Estimated by a model fitted to DFT

Compound & Symmetry & System & Theory & Result \\
\hline
rutile tin dioxide & - & defect pair of B on the Sn site and Y on the Sn site & ML-estimated HSE & binding energy E$_b$ for (B$_{\mathrm{Sn}}$-Y$_{\mathrm{Sn}}$) (q = 0) from B$_{\mathrm{Sn}}$ (q = 0) + Y$_{\mathrm{Sn}}$ (q = 0) (energy cost of separating the pair) 1.45 eV \\
baddeleyite-type hafnia & - & defect pair of Li on the Hf site and a F interstitial & ML-estimated HSE & binding energy E$_b$ for (Li$_{\mathrm{Hf}}$-F$_{\mathrm{i}}$) (q = -4) from Li$_{\mathrm{Hf}}$ (q = -3) + F$_{\mathrm{i}}$ (q = -1) (energy cost of separating the pair) -0.07 eV \\
3C-silicon carbide & - & defect pair of a Si monovacancy and a F interstitial & ML-estimated HSE & binding energy E$_b$ for (V$_{\mathrm{Si}}$-F$_{\mathrm{i}}$) (q = -1) from V$_{\mathrm{Si}}$ (q = 0) + F$_{\mathrm{i}}$ (q = -1) (energy cost of separating the pair) 2.61 eV \\
zinc-blende indium phosphide & - & defect pair of Al on the In site and a H interstitial & estimated HSE & binding energy E$_b$ for neutral defects (energy cost of separating the pair) 0.15 eV \\
zinc-blende gallium arsenide & F$\bar{4}$3m & defect pair of C on the Ga site and La on the Ga site & estimated HSE & binding energy E$_b$ for neutral defects (energy cost of separating the pair) 0.58 eV \\
C & Fd-3m & vacancy of C next to interstitial Li & estimated HSE & binding energy E$_b$ for (V$_{\mathrm{C}}$-Li$_{\mathrm{i}}$) (q = +1) from V$_{\mathrm{C}}$ (q = 0) + Li$_{\mathrm{i}}$ (q = +1) (energy cost of separating the pair) 3.34 eV \\
ordered Hf$_{0.5}$Zr$_{0.5}$O$_2$ & Pc & defect pair of La on the Zr site and Ta on the Zr site, compositionally ordered alloy & surrogate HSE & binding energy E$_b$ for (La$_{\mathrm{Zr}}$-Ta$_{\mathrm{Zr}}$) (q = +2) from La$_{\mathrm{Zr}}$ (q = +1) + Ta$_{\mathrm{Zr}}$ (q = +1) (energy cost of separating the pair) 0.01 eV \\
beta-silicon nitride & - & defect pair of As on the N site and C on the N site & ML-predicted HSE & binding energy E$_b$ for (As$_{\mathrm{N}}$-C$_{\mathrm{N}}$) (q = +2) from As$_{\mathrm{N}}$ (q = +1) + C$_{\mathrm{N}}$ (q = +1) (energy cost of separating the pair) 0.96 eV \\
diamond-cubic Ge & Fd-3m & Al on Ge's site next to interstitial Cu & surrogate HSE & binding energy E$_b$ for neutral defects (energy cost of separating the pair) 1.17 eV \\
h-boron nitride & P6$_3$/mmc & defect pair of Cl on the N site and P on the N site & surrogate HSE & binding energy E$_b$ for (Cl$_{\mathrm{N}}$-P$_{\mathrm{N}}$) (q = 0) from Cl$_{\mathrm{N}}$ (q = 0) + P$_{\mathrm{N}}$ (q = 0) (energy cost of separating the pair) 0.96 eV \\
zinc-blende ZnSe & - & defect pair of F on the Se site and a H interstitial & ML-predicted HSE & binding energy E$_b$ for (F$_{\mathrm{Se}}$-H$_{\mathrm{i}}$) (q = 0) from F$_{\mathrm{Se}}$ (q = +1) + H$_{\mathrm{i}}$ (q = -1) (energy cost of separating the pair) 1.65 eV \\
wurtzite BeO & P63mc & P on Be's site next to a vacancy of O & estimated HSE & binding energy E$_b$ for (P$_{\mathrm{Be}}$-V$_{\mathrm{O}}$) (q = +5) from P$_{\mathrm{Be}}$ (q = +3) + V$_{\mathrm{O}}$ (q = +2) (energy cost of separating the pair) -3.61 eV \\
alpha-quartz GeO2 & P3121 & B on Ge's site next to Ti on Ge's site & ML-HSE & binding energy E$_b$ for Fermi level at the host's own trapped hole's level (energy cost of separating the pair) 0.29 eV \\
wurtzite aluminum nitride & - & defect pair of B on the Al site and Fe on the Al site & estimated HSE & binding energy E$_b$ for (B$_{\mathrm{Al}}$-Fe$_{\mathrm{Al}}$) (q = 0) from B$_{\mathrm{Al}}$ (q = 0) + Fe$_{\mathrm{Al}}$ (q = 0) (energy cost of separating the pair) 0.15 eV \\
beta-gallium(III) oxide & - & defect pair of Mo on the Ga site and a Mn interstitial & estimated HSE & binding energy E$_b$ for (Mo$_{\mathrm{Ga}}$-Mn$_{\mathrm{i}}$) (q = +5) from Mo$_{\mathrm{Ga}}$ (q = +3) + Mn$_{\mathrm{i}}$ (q = +2) (energy cost of separating the pair) -1.87 eV \\
magnesium oxide (MgO) & Fm$\bar{3}$m & defect pair of Ga on the Mg site and Sr on the Mg site & estimated HSE & binding energy E$_b$ for (Ga$_{\mathrm{Mg}}$-Sr$_{\mathrm{Mg}}$) (q = -1) from Ga$_{\mathrm{Mg}}$ (q = -1) + Sr$_{\mathrm{Mg}}$ (q = 0) (energy cost of separating the pair) 0.21 eV \\
alpha-aluminum oxide & - & defect pair of Zn on the Al site and a C interstitial & ML-predicted HSE & binding energy E$_b$ for (Zn$_{\mathrm{Al}}$-C$_{\mathrm{i}}$) (q = -3) from Zn$_{\mathrm{Al}}$ (q = -1) + C$_{\mathrm{i}}$ (q = -2) (energy cost of separating the pair) -0.4 eV \\
low quartz (silica) & - & defect pair of Ga on the Si site and a N interstitial & surrogate HSE & binding energy E$_b$ for (Ga$_{\mathrm{Si}}$-N$_{\mathrm{i}}$) (q = 0) from Ga$_{\mathrm{Si}}$ (q = -1) + N$_{\mathrm{i}}$ (q = +1) (energy cost of separating the pair) 1.82 eV \\
bixbyite indium(III) oxide & - & defect pair of Zr on the In site and a N interstitial & ML-predicted HSE & binding energy E$_b$ for E$_F$ at the CBM (energy cost of separating the pair) 1.06 eV \\
hexagonal lanthana & - & defect pair of C on the O site and N on the O site & ML-estimated HSE & binding energy E$_b$ for neutral defects (energy cost of separating the pair) 2.16 eV \\
monoclinic zirconium dioxide & P2$_1$/c & defect pair of Ge on the Zr site and a C interstitial & estimated HSE & binding energy E$_b$ for (Ge$_{\mathrm{Zr}}$-C$_{\mathrm{i}}$) (q = +4) from Ge$_{\mathrm{Zr}}$ (q = 0) + C$_{\mathrm{i}}$ (q = +4) (energy cost of separating the pair) 1.13 eV \\
antiferrodistortive STO & - & defect pair of Ba on the Ti site and Ni on the Sr site & surrogate HSE & binding energy E$_b$ for (Ba$_{\mathrm{Ti}}$-Ni$_{\mathrm{Sr}}$) (q = +1) from Ba$_{\mathrm{Ti}}$ (q = 0) + Ni$_{\mathrm{Sr}}$ (q = +1) (energy cost of separating the pair) 0.95 eV \\
IGZO (InGaZnO$_4$) & P2/m & defect pair of F on the O site and Zr on the In site, compositionally ordered alloy & ML-HSE & binding energy E$_b$ for E$_F$ at the VBM (energy cost of separating the pair) -0.25 eV \\
zinc-blende ZnS & F$\bar{4}$3m & defect pair of Mg on the Zn site and a S monovacancy & estimated HSE & binding energy E$_b$ for neutral defects (energy cost of separating the pair) 0.3 eV \\